compound & symmetry & theory & remark & estimated band gap with spin-orbit coupling [eV] \\
\hline
CeCu5Ga & Pnma, no. 62 & ML-r²SCAN & - & 0.00 \\
Ho2MgSiO6 & P2_1/c, no. 14 & ML-HSE06 & 4f levels left out & 7.08 \\